Task: estimate the ML-DFT (r2SCAN) result for Hf24Sn8Ir3Rh (R32, #155).
Answer: B_0 131 GPa

Q: What does ML-r2SCAN+rVV10 give for TeF4·3H2O (P2_1/c, #14)?
A: The B_0 is 19 GPa.